Estimates, from a fitted model

# ML-estimated hardness [GPa]; ML-estimated shear modulus [GPa]; ML-estimated thermal conductivity [W/(m K)]
Ta0.79V0.21C 34, 214, 26
Cs$_{3}$K$_{6}$Pt 0.28, 1.48, 12
Ce$_{5}$Pt$_{3}$ 2.5, 20.9, 2.1
DyInNi 3.9, 35.3, 13
YAl$_{8}$Cu$_{4}$ 8, 65, 37
La$_{0.73}$Gd$_{0.27}$ 0.54, 15.8, 8
HfBRh$_{3}$ 8.0, 101, 5.0
Cl$_{0.4}$Br$_{0.6}$GdO 3.0, 34.2, 2.5
Zr0.94Sc0.06O1.9174 11, 89, 4.8
Pt$_{5.21}$Rh$_{0.79}$ 0.8, 70, 52
La0.44Y0.56Cu2 3.1, 19.3, 21
Eu2P1.98V0.02O7 6.2, 41.3, 3.4
InFe$_{5}$Ni$_{2}$ 3.5, 51, 22
V$_{0.53}$Ti$_{4.494}$Si$_{2.44}$Al$_{0.536}$ 13, 96, 9
Y$_{0.95}$Ho$_{0.05}$ 0.46, 25.0, 12
Mn$_{2.66}$Rh$_{5}$B$_{1.8}$O$_{0.2}$ (space group P4/mbm, No. 127) 6.4, 87, 15
Tl$_{4}$PbC$_{3}$ 2.0, 21.6, 11
Ga6SiC2 6.7, 64, 6.3
In$_{2}$FeTe$_{4}$ (space group Fd$\bar{3}$m, No. 227) 1.8, 14.7, 1.4
MgGe6Rh6 8, 74, 12
Lu$_{2}$AlGa 4.8, 41.9, 14
Li$_{15.67}$Si$_{4}$Ni$_{0.75}$ 2.8, 24.0, 4.0
ZrBPd$_{3}$ 6.3, 63, 17
SrCeCuS$_{3}$ 2.6, 30.3, 1.2
EuCeAgS$_{3}$ (space group Pnma, No. 62) 1.9, 27.9, 1.1
BaGa$_{4}$O$_{7}$ 7.3, 45.3, 3.5
Er2Sn2S7 3.3, 33.2, 0.9
SZn2Sb2 2.8, 27.7, 2.6
SrMg(SnO$_{3}$)$_{2}$ 9, 85, 3.9
B0.98Al0.02As 19, 120, 567
V$_{2}$N 13, 139, 32
MgNi$_{5}$ 3.3, 69, 56